- Br3F2Sb in I-4, No. 82: ML-r²SCAN+rVV10 shifted to the HSE06 gap real refractive index (589 nm) 1.95
- O4Ra2Si in Fddd, No. 70: ML-r²SCAN shifted to the HSE06 gap real refractive index (589 nm) 1.79
- Ge4H6N4O in P2_1/c, No. 14: ML-r²SCAN+rVV10 shifted to the HSE06 gap real refractive index (589 nm) 1.95
- BiLaS3 in Cm: ML-r²SCAN shifted to the HSE06 gap with spin–orbit coupling real refractive index (589 nm) 3.58
- lithium tantalum tungsten sulfide (LiTaWS6) in P2_1, No. 4: ML-r²SCAN shifted to the HSE06 gap real refractive index (589 nm) 3.67
- CaGeMnSe3 in Cmcm, No. 63: ML-r²SCAN+rVV10 shifted to the HSE06 gap real refractive index (589 nm) 3.49
- C4Br5CoN9 in P21/c: ML-r²SCAN+rVV10 shifted to the HSE06 gap real refractive index (589 nm) 1.89
- CuAlTeSe in Pnma: an ML model of an independent-particle absorption spectrum (r²SCAN, shifted to HSE06's gap) real refractive index (589 nm) 2.97
- Sr9Gd4In2Te3O15 in P-1: ML-r²SCAN shifted to the HSE06 gap real refractive index (589 nm) 2.24
- Ba3N2OZn in P4/mmm, No. 123: ML-r²SCAN shifted to the HSE06 gap real refractive index (589 nm) 2.64
- strontium beryllium palladium fluoride (Sr3BePdF10) in R-3, No. 148: ML-r²SCAN shifted to the HSE06 gap real refractive index (589 nm) 1.53
- aluminum chromium oxide (AlCr7O12) in R-3, No. 148: ML-r²SCAN+U shifted to the HSE06 gap real refractive index (589 nm) 2.23
- magnesium tin molybdenum fluoride (MgSn2MoF8) in P-1, No. 2: ML-r²SCAN+U shifted to the HSE06 gap real refractive index (589 nm) 1.87
- rubidium plutonium tungsten oxide (RbPuW2O8) in C2/c, No. 15: ML-r²SCAN shifted to the HSE06 gap real refractive index (589 nm) 2.17
- Au2Se4SiSr in I222, No. 23: ML-r²SCAN shifted to the HSE06 gap with spin–orbit coupling real refractive index (589 nm) 3.02
- Cl2FeH6N2 in C2/m, No. 12: ML-r²SCAN+U+rVV10 shifted to the HSE06 gap real refractive index (589 nm) 1.71
- Ga2Li2STe3 in C2, No. 5: an ML model of an independent-particle absorption spectrum (r²SCAN+rVV10, shifted to HSE06's gap) real refractive index (589 nm) 2.74
- F2Se3Sn2V in Pnma, No. 62: ML-r²SCAN shifted to the HSE06 gap real refractive index (589 nm) 3.29
- indium zinc vanadium oxide (InZnVO5) in P2_1/c, No. 14: ML-r²SCAN shifted to the HSE06 gap real refractive index (589 nm) 2.04
- KMgZnCl5 in C2/c: ML-r²SCAN+rVV10 shifted to the HSE06 gap real refractive index (589 nm) 1.68
- Ge3In2O13Sn2 in P1, No. 1: ML-r²SCAN shifted to the HSE06 gap real refractive index (589 nm) 1.91
- BaGeO6W in P312, No. 149: ML-r²SCAN shifted to the HSE06 gap real refractive index (589 nm) 2.02
- K4TeS in P4/mmm: ML-r²SCAN+rVV10 shifted to the HSE06 gap real refractive index (589 nm) 1.91
- magnesium lutetium vanadium oxide (MgLuVO4) in C2/m, No. 12: ML-r²SCAN+U shifted to the HSE06 gap real refractive index (589 nm) 1.97
- barium sodium scandium sulfide (BaNaScS3) in Pnma, No. 62: ML-r²SCAN shifted to the HSE06 gap real refractive index (589 nm) 2.40
- Ca2Ga2S3Se2 in P-3m1, No. 164: ML-r²SCAN+rVV10 shifted to the HSE06 gap real refractive index (589 nm) 2.51
- KMg2MnN6O6 in P2_1/c, No. 14: ML-r²SCAN shifted to the HSE06 gap real refractive index (589 nm) 1.83
- BiPO4 in Pmn21: ML-r²SCAN shifted to the HSE06 gap real refractive index (589 nm) 2.01
- CaCdAsH in R-3m: ML-r²SCAN shifted to the HSE06 gap real refractive index (589 nm) 3.44
- BLuN14Ti3Zn6Zr3 in P-1, No. 2: ML-r²SCAN shifted to the HSE06 gap real refractive index (589 nm) 2.71
- BeMgMnS3 in Pnma: ML-r²SCAN+rVV10 shifted to the HSE06 gap real refractive index (589 nm) 2.30
- rubidium lanthanum uranium selenide (Rb3La3USe8) in R-3m, No. 166: ML-r²SCAN+rVV10 shifted to the HSE06 gap real refractive index (589 nm) 2.21